Task: estimate the ML-r2SCAN+rVV10 result for Rb<sub>2</sub>HgSeBr<sub>6</sub> (I4/mmm).
Answer: electron effective mass m* 0.31 m_e

Task: estimate the ML-r²SCAN result for KCu<sub>2</sub>TaS<sub>4</sub> (P-42m).
Answer: electron effective mass m* 1.52 m_e

Q: What does ML-r²SCAN give for SnAlO(ScO<sub>3</sub>) (Pnma)?
A: The electron effective mass m* is 0.97 m_e.

Q: What does ML-r2SCAN+U+rVV10 give for LiTlMnF<sub>6</sub> (C2/c)?
A: The electron effective mass m* is 0.78 m_e.

Q: What does ML-r²SCAN give for CaMoO<sub>4</sub> (I4<sub>1</sub>/a)?
A: The electron effective mass m* is 2.9 m_e.

Q: What does ML-r²SCAN give for Be<sub>15</sub>ZnSi<sub>16</sub>As<sub>32</sub> (I-4)?
A: The electron effective mass m* is 0.39 m_e.

Task: estimate the ML-r2SCAN+rVV10, without spin-orbit coupling, over all directions result for LiInSiGeF10 (C2/c).
Answer: electron effective mass m* 1.39 m_e

Q: What does ML-r2SCAN+rVV10 give for Na<sub>2</sub>PbSnS<sub>4</sub> (Pmn2<sub>1</sub>)?
A: The electron effective mass m* is 0.62 m_e.

Task: estimate the ML-r2SCAN+U result for ZnMn<sub>2</sub>GeO<sub>6</sub> (R3).
Answer: electron effective mass m* 1.72 m_e

Task: estimate the ML-r²SCAN result for NaHoS<sub>2</sub> (C2/c).
Answer: electron effective mass m* 0.51 m_e

Task: estimate the ML-r2SCAN+rVV10 result for CsNa2CuCl4 (Cmcm).
Answer: electron effective mass m* 0.43 m_e

Task: estimate the ML-r2SCAN+rVV10 result for DyHICl (P6<sub>3</sub>mc).
Answer: electron effective mass m* 1.36 m_e

Task: estimate the ML-r2SCAN+rVV10 result for Na<sub>4</sub>SrSi<sub>2</sub>Te<sub>6</sub> (C2).
Answer: electron effective mass m* 0.62 m_e

Task: estimate the ML-HSE06 with spin-orbit coupling where it matters, over all directions result for HfTcSn2Pb2O12 (P42/mnm).
Answer: electron effective mass m* 0.96 m_e

Task: estimate the ML-r2SCAN+rVV10 result for LaNbSe<sub>4</sub> (C2/c).
Answer: electron effective mass m* 1.08 m_e

Q: What does ML-r²SCAN give for YTa<sub>3</sub>O<sub>9</sub> (Pnma)?
A: The electron effective mass m* is 1.14 m_e.